Sc2WN4 (Pnma, No. 62) by ML-r2SCAN, quasi-harmonic to first order => average linear CTE at 300 K (r2SCAN) 5.7 ppm/°C
Mg8Zn3CdTe12 (P-6, No. 174) by ML-r2SCAN, quasi-harmonic to first order => average linear CTE at 300 K (r2SCAN) 6.3 ppm/°C